Approximate values from a learned model for known or invented materials (not first-principles results).

## VNi3 on CdZnTe2(110)
ML-r2SCAN results
interfacial energy: 1.22 J/m²

## C14H26PdO20S2 in P-1
ML-r²SCAN+U+rVV10 results
electron effective mass m*: 11.1 m_0